ML-DFT (r2SCAN) predicts that CoPd₂Al₃ in P4/mmm has an E_f of -0.8 eV/atom.

ML-r²SCAN with HSE06 band edges gives a La₃In/GaN(0001) Schottky junction (remark: this method failed a lab check) a Schottky barrier to the conduction band of 0.6 eV.

ML-r²SCAN+rVV10 gives the (10-12) surface of BeAl4Te7 in P-31m an IP of 5.5 eV.

ML-DFT (r2SCAN) predicts that amorphous Si₀.₇₈K₀.₁₅B₀.₀₇O₁.₇₄ (remark: a learned potential made the glass) has an ε(0) of 4.7.

ML-DFT (r2SCAN) predicts that a (001) slab of La₂FeNi₉ in Immm has a γ_surf of 1.8 J/m2.

ML-r²SCAN with HSE06 band edges predicts that Nb5Si3 on Ga2AsSb(001) (remark: this method failed a lab check) has a Schottky barrier to the conduction band of 0.1 eV.

an ML model of the study of adsorption in HSE06 (starting from r²SCAN+rVV10's structures) predicts that a (001) slab of Ta₇Al₈Ag₈Ge in Pnma has a HSE06 adsorption energy of O of 1.0 eV.

ML-r²SCAN+rVV10 predicts that amorphous Si44Y41Cu15 oxynitride with 45% N (remark: a learned potential made the glass) has a formation energy per atom of -2.4 eV/atom.

ML-DFT (r2SCAN) gives PbHo2O4 in Pnma a shear modulus G of 54 GPa.

ML-r²SCAN+rVV10 gives the (100) surface of MgHg2Se2S in Cmc21 a γ_surf of 0.3 J/m2.

ML-DFT (r2SCAN) gives BaCaSc4O8 in P21 an optical dielectric constant of 4.3.

ML-DFT (r2SCAN) gives CsAcS₂ in P6₃/mmc a r2SCAN electronic dielectric constant of 4.2.